Estimates from a network trained on simulations for possibly hypothetical materials (not first-principles results).

## Pr4O4(VO4)At (P21)
ML-r2SCAN results
m_e*: 13.3 m0

## Na2MgHgSb2 (P-1)
ML-r2SCAN+rVV10 results
m_e*: 0.201 m0

## Fe2Ti8O19 (C2/m)
ML-r2SCAN+U results
m_e*: 8.3 m0

## Ca2CuO2Br (P4/mmm)
ML-r2SCAN results
m_e*: 0.72 m0

## Sr6LaBi3Se4S8 (R-3m)
ML-r2SCAN+rVV10 results
m_e*: 0.38 m0

## Cs4P2S6 (P2_1/c)
ML-r2SCAN+rVV10 results
m_e*: 1.81 m0

## Cu3Mg3MnO8 (P-1)
ML-r2SCAN+rVV10 results
m_e*: 3.3 m0

## Bi2CuScS5 (C2/m)
ML-r2SCAN results
m_e*: 0.50 m0

## K3V3Cu6Pt4Se12S6 (Ama2)
ML-r2SCAN+rVV10 results
m_e*: 2.8 m0

## NaNdF4 (P2_1/m)
ML-r2SCAN results
m_e*: 0.85 m0

## SrSb2V2O11 (Cm)
ML-r2SCAN results
m_e*: 2.42 m0

## BaGe2Cl6 (C2/c)
ML-r2SCAN+rVV10 results
m_e*: 1.24 m0

## Fr2AlAgBiCl9 (Fm-3m)
ML-r2SCAN+rVV10 results
m_e*: 0.49 m0

## Cu2SiSe3 (Cc)
ML-r2SCAN+rVV10 results
m_e*: 0.141 m0

## C10H16Sb2O8Pt (P1)
ML-r2SCAN+rVV10 results
m_e*: 4.2 m0

## K4Au2SbAs (Amm2)
ML-r2SCAN+rVV10 results
m_e*: 0.36 m0

## Tl3CoCl5 (I4/mcm)
ML-r2SCAN+U+rVV10 results
m_e*: 9.3 m0

## In3GeAu2I2Br (P-1)
ML-r2SCAN results
m_e*: 0.31 m0

## C8H10Cd2N4O10Se (P-1)
ML-r2SCAN+rVV10 results
m_e*: 11.4 m0

## CH2O2F2·HF (P-1)
ML-r2SCAN+rVV10 results
m_e*: 1.00 m0

## RbCdRuBr6 (C2)
ML-r2SCAN+rVV10 results
m_e*: 14.2 m0

## BaLaAlTiO6 (P4_2/mmc)
ML-r2SCAN, without spin-orbit coupling, over all directions results
m_e*: 1.42 m0

## Cs4La3NpS8 (R-3m)
ML-r2SCAN+rVV10 results
m_e*: 0.54 m0

## Cs2SiH5F (I4mm)
ML-r2SCAN results
m_e*: 0.59 m0